Surrogate-model predictions

With ML-estimated HSE06 hybrid DFT, we obtain for a calcium-for-hafnium substitution neighboring a selenium-for-oxygen substitution (CaHf–SeO) in HfO₂ (space group No. 29) (remark: shallow levels aren't counted) a transition level above valence band (+2/0) of 1.68 eV.